Machine-learning estimates, not calculations

With ML-r2SCAN+rVV10, we obtain for Bi4Se3 (0001) on AgCoO2 (0001) (remark: this method failed a lab check: work of separation) a work of separation (WoS) of 1.35 J/m2.
With ML-r2SCAN+rVV10, we obtain for Nb3B4 (001) on ZnSb2O6 (100) (remark: this method failed a lab check: work of separation) a work of separation (WoS) of 3.81 J/m2.
With ML-r2SCAN+rVV10, we obtain for NiSi2 (110) on PtIn2 (111) a work of separation (WoS) of 1.61 J/m2.
Calculations on LaBO3 (101) on TbN (100) with ML-r2SCAN+rVV10 yield a work of separation (WoS) of 1.17 J/m2.
With ML-r2SCAN+rVV10, we obtain for NbSe2 (0001) on Ti3Al (0001) a work of separation (WoS) of 2.74 J/m2.
Calculations on ThN (100) on MgSe2 (110) with ML-r2SCAN+rVV10 (remark: this method failed a lab check: work of separation) yield a work of separation (WoS) of 2.44 J/m2.
Calculations on P63/mmc K3Sb(0001) on R-3m KPrO2(0001) with ML-r2SCAN+rVV10 yield a work of separation (WoS) of 0.5 J/m2.
Calculations on ScPt (110) on V3Si (110) with ML-r2SCAN+rVV10 yield a work of separation (WoS) of 3.75 J/m2.
Calculations on FeB (001) on Cu3Au (111) with ML-r2SCAN+rVV10 yield a work of separation (WoS) of 2.74 J/m2.
Calculations on bcc W (100) on ZrB2 (10-11) with ML-r2SCAN+rVV10 yield a work of separation (WoS) of 4.77 J/m2.
Calculations on Ti3AlN (111) on CaPdF6 (01-12) with ML-r2SCAN+rVV10 (remark: this method failed a lab check: work of separation) yield a work of separation (WoS) of 6.32 J/m2.
With ML-r2SCAN+rVV10, we obtain for LaSn3 (100) on c-BN (110) (remark: this method failed a lab check: work of separation) a work of separation (WoS) of 1.06 J/m2.
With ML-r2SCAN+rVV10, we obtain for P63/mmc Nb4AlC3(0001) on F-43m CdS(111)A (remark: this method failed a lab check: work of separation) a work of separation (WoS) of 2.9 J/m2.
With ML-r2SCAN+rVV10, we obtain for Sn (100) on ScGe (010) a work of separation (WoS) of 1.53 J/m2.
Calculations on PbSe (111) on Y3TaO7 (110) with ML-r2SCAN+rVV10 yield a work of separation (WoS) of 0.47 J/m2.
Calculations on CaAl4O7 (100) on Si3Ge (210) [diamond structure (310)] with ML-r2SCAN+rVV10 yield a work of separation (WoS) of 1.53 J/m2.
With ML-r2SCAN+rVV10, we obtain for WSi2 (001) on V3B2 (201) a work of separation (WoS) of 4.2 J/m2.
With ML-r2SCAN+rVV10, we obtain for CuGaSe2 (110) on Rb3AuO (110) a work of separation (WoS) of 0.42 J/m2.
Calculations on MgCu2 (110) on CdSnP2 (110) with ML-r2SCAN+rVV10 (remark: this method failed a lab check: work of separation) yield a work of separation (WoS) of 2.04 J/m2.
With ML-r2SCAN+rVV10, we obtain for Yb (111) on Nb4AlC3 (0001) a work of separation (WoS) of 2.64 J/m2.
With ML-r2SCAN+rVV10, we obtain for Pm-3m AuZn(110) on Pm-3m HfRu(100) a work of separation (WoS) of 3.45 J/m2.
Calculations on SrHfO3 (010) on Sr2In2O5 (100) with ML-r2SCAN+rVV10 yield a work of separation (WoS) of 2.17 J/m2.
Calculations on Pd3Sn (111) on LaGaO3 (110) with ML-r2SCAN+rVV10 (remark: this method failed a lab check: work of separation) yield a work of separation (WoS) of 0.88 J/m2.
With ML-r2SCAN+rVV10, we obtain for 1T'-MoTe2 (001) on Ag2GeS3 (110) (remark: this method failed a lab check: work of separation) a work of separation (WoS) of 0.28 J/m2.